Within ML-r2SCAN+rVV10 with HSE06 band edges, a KBr(100) (Fm3̄m)/C(111) (Fd3̄m) heterostructure, coincidence cell 3 is found to have a ΔE_v (KBr relative to C) of -0.49 eV. Within ML-r2SCAN+rVV10 with HSE06 band edges, Fm-3m KH(100) on Pm-3m BaSnO3(110) is found to have a ΔE_v (KH relative to BaSnO₃) of 2.00 eV. Within ML-r2SCAN+rVV10 with HSE06 band edges, a GaSb(110) (F4̄3m)/ZnS(100) (F4̄3m) heterostructure is found to have a ΔE_v (GaSb relative to ZnS) of 1.88 eV. Within ML-r2SCAN+rVV10 with HSE06 band edges, a SrSb₂O₆(112̄0) (P3̄1m)/AlInAs₂(100) (P4̄m2) [zincblende (110)] heterostructure is found to have a ΔE_v (SrSb₂O₆ relative to AlInAs₂) of -3.57 eV.